Estimates for ideal, clean interfaces

Crystal & Method & Interface separation energy [J/m2] \\
\hline
Fm-3m NiO(100)/Fd-3m ZnGa2O4(100) & surrogate r²SCAN+rVV10 & 1.33 \\